These calculated values have been blurred a little, so none is exact.

The entry for the complex formed by an O vacancy defect and La on the Hf site in HfO2 (hafnium oxide) (Pca2_1) (remark: the host may rearrange around La_Hf(+2)) records the approximate HSE06 binding energy (positive if they attract) (Fermi level at the host's own trapped hole's level) as about 0.44 eV.
If approximate r2SCAN is used for vacancy-assisted diffusion of substitutional In on Ir sites in Ir, the resulting vacancy formation energy is 1.56 eV.
Q: What is the approximate HSE06 energy relative to the main interface site (in place of Ga, in the interior of GaN) for substitutional Sn on the Ga or In site at the In0.25Ga0.75N/GaN(0001) heterointerface (2D concentration of 2.85×10¹⁴ atoms per cm²)? A: 0.26 eV.
Going by approximate r2SCAN, the lowest energy found relative to the nearest pair (charge -2, 5.91 Å apart) for the complex formed by Mg on the In site and Mg on the In site in InP (indium phosphide) should be -0.21 eV.
Note that the approximate r²SCAN+rVV10 with HSE06 band edges electron barrier for Sb(0001) on Al2O3(01−12) (corundum structure) is 4.44 eV.
What does approximate r2SCAN give for the lowest energy found relative to the nearest pair (charge 0, 5.91 Å apart) of the complex formed by Sn on the In site and Be on the In site in InP (indium phosphide)? about -0.03 eV.
Method: approximate r²SCAN+rVV10 with HSE06 band edges; property: conduction offset (film less substrate); structure: P-3m1 HfS2(0001) on Pnma GeSe(100); value: about -0.68 eV.
Approximate PBE0 puts the transition level above valence band (-2/-3) for Ge vacancy in rutile GeO2 (P42/mnm) (remark: v_Ge can rearrange into a lower defect) at about 2.15 eV.
The table lists the approximate r2SCAN transition level above valence band (+1/0) for the complex formed by interstitial O and interstitial O in monoclinic HfO2 (P2_1/c) (remark: O_i–O_i(0) is lower with its parts further apart) as 0.77 eV.
[approximate r2SCAN] The lowest energy found relative to the nearest pair (charge 0, 4.65 Å apart) for the complex formed by P on the Si site and La on the Hf site in HfSiO4 (I4_1/amd) is about 0.26 eV.
For P substituting for Ge at the interface between GaAs and the Ge(110) substrate (2D concentration of 1.46×10¹⁴ atoms per cm²), the energy relative to the main interface site (in place of Ge, in the fourth atomic layer of Ge) expected from approximate r2SCAN is 0.2 eV.
In this work, the hole barrier for Pt7Cu on GaN(000-1) (remark: this method failed its lab check) at the approximate r²SCAN with HSE06 band edges level is 2.37 eV.
Next is vacancy-assisted diffusion of substitutional In on Ca sites in CaF2 (calcium fluoride) (Fm-3m, fluorite-type, q=-1), where approximate HSE06 puts the migration barrier (in all three dimensions) at about 2.39 eV.
Estimated electron barrier from the lower sheet into the upper for monolayer bismuth triiodide stacked on monolayer PtSTe (approximate r²SCAN+rVV10 with HSE06 band edges): -1.43 eV.
